Estimates, from a fitted model

compound | ML-estimated bulk modulus [GPa]
Al2BeSe4, 56
EuTiO3F, 145
Mn0.9Y0.1RhP, 162
Mn3CdS4, 56
PdRh2S5, 108
Sc4Si3, 97
CrRu2, 256
Nd3FeO6, 142